Surrogate-model predictions

- cubic BaNbO3 (110) grown on tetragonal ThOTe (001): estimated r2SCAN+rVV10 (remark: this method failed a lab check: work of separation) work of interfacial separation 0.54 J/m2
- tetragonal TiAlN2 (110) [rock salt (100)] grown on cubic NiAl (110): estimated r2SCAN+rVV10 work of interfacial separation 1.73 J/m2
- hexagonal Ti3SiC2 (10-12) grown on tetragonal MoB (001): estimated r2SCAN+rVV10 work of interfacial separation 4.22 J/m2
- Pm-3m HoMg(110) on Pa-3 SrN2O6(110): estimated r2SCAN+rVV10 (remark: this method failed a lab check: work of separation) work of interfacial separation 2.76 J/m2
- Pmmn Cu3Al(001) on I4/mcm Co2B(110): estimated r2SCAN+rVV10 work of interfacial separation 3.84 J/m2
- cubic RuAl (111) grown on cubic LaCd (111): estimated r2SCAN+rVV10 work of interfacial separation 3.76 J/m2
- cubic TmNiSb (110) grown on monoclinic As2Se3 (010): estimated r2SCAN+rVV10 work of interfacial separation 1.29 J/m2
- tetragonal ZrAl3 (001) grown on cubic V (110): estimated r2SCAN+rVV10 work of interfacial separation 4.01 J/m2